Machine-learning estimates, not calculations

NiB(010) grown on ZnAl2O4(100) by ML-predicted r²SCAN+rVV10 (remark: this method failed a lab check: work of separation) => work of separation 1.2 J/m²